Approximate values from a learned model for real and hypothetical materials.

amorphous Y34B29Hf24Sr13 oxide; ML-r²SCAN+rVV10 (remark: a learned potential made the glass); Young's modulus of elasticity: 95 GPa
AuHf7O16 in P1; ML-hybrid DFT (HSE06); estimated band gap: 1.8 eV
BaMg3MnO6 in P1, 300 K; ML-r²SCAN+U; monoisotopic lattice thermal conductivity: 5 W/m-K
AuAl2 (111) contact to single-layer PtTe2; ML-r²SCAN+rVV10; energy per unit area to separate the interface into unrelaxed slabs: 0.9 J m⁻²
AlIrMn2 in Pnma; ML-DFT (r2SCAN); bulk resistivity at room temperature: 73 μΩ-cm
As12GaHfLi2Si10 (010) surface in P21/c; ML-DFT (r2SCAN); surface energy: 0.3 J m⁻²
lithium calcium germanate in I-42m, As-on-Ge substitution, at the allowed chemical potentials that minimize its formation energy; ML-r²SCAN with HSE06 band edges (remark: further charges may be stable); defect formation energy at mid-gap: 0.1 eV
ordered Sr3Al1.8Ga1.2N5 in P21; ML-r²SCAN+rVV10; G-modulus: 64 GPa